Learned estimates of DFT results for real and hypothetical materials (not simulated directly):

triclinic Ge3Mg4N21ScZr10 (P-1) by ML-r2SCAN meta-GGA => effective mass of holes 1.29 m_e
Ag2MgSiO4 (I-4) by ML-r2SCAN meta-GGA => formation energy from the elements -1.92 eV atom⁻¹
amorphous Hf64Sn21Y10Ti5 oxide by ML-r2SCAN with HSE06's shift (remark: a learned potential made the glass; this method failed a lab check) => estimated Eg (Tauc) 4.39 eV
monoclinic Au6Hf2Zr (C2/m) by ML-r2SCAN meta-GGA => plasma energy ħω_p 3.22 eV
monoclinic As3LiO8 (C2/c), (110) surface plane by ML-r2SCAN meta-GGA => specific surface energy 0.78 J m⁻²
monoclinic HfK2Te3 (C2/m) by ML-r2SCAN meta-GGA => bulk modulus B 25.5 GPa
monoclinic hafnium oxide (10-1) contacted by CsCl-type PrCd(111) by ML-r2SCAN+rVV10 with HSE06 band edges (remark: this method failed a lab check; 4f levels left out) => φBn 1.09 eV
orthorhombic In2O5Ti (Pnma), Sn incorporated on the In sublattice by ML-HSE06 hybrid DFT (remark: further charges may be stable) => (+/0) donor level above the valence band 3.66 eV
ZnIr2Te4 (Fd-3m), at 300 K by ML-r2SCAN+rVV10 => isotopically pure lattice thermal conductivity 13.6 W/m·K
LiV4Rh(CO)20(C2HBF2)3(CB)F2 (P1) by ML-HSE06 hybrid DFT => estimated bandgap 1.48 eV
monoclinic O4ScTa (C2/c), Ta-on-O antisite by ML-r2SCAN with HSE06 band edges (remark: further charges may be stable) => (+/0) donor level above the valence band 3.93 eV
orthorhombic Mo2S6W (Cmcm) by ML-r2SCAN meta-GGA => modulus of rigidity 32.1 GPa
Co2FeZn (P21), (100) surface by an ML model of the study of adsorption in HSE06+D4 (starting from r2SCAN's structures) => O adsorption energy (HSE06+D4) -0.32 eV
orthorhombic HgO5Te2 (Pbcn) by ML-DFT (PBEsol) (remark: without LO-TO splitting) => highest phonon wavenumber at q = 0 (without LO–TO splitting) 783 1/cm
wurtz-stannite Cu2HgSiSe4(010) contacted by cubic SrPd2(100) by ML-r2SCAN+rVV10 with HSE06 band edges (remark: this method failed a lab check) => φBn 0.19 eV
tetragonal Au2SiTe4Zn (I-42m), Au and Zn on each other's sites, charge: 0 by ML-r2SCAN+rVV10 => energy required to interchange two atoms on nearby lattice sites 0.14 eV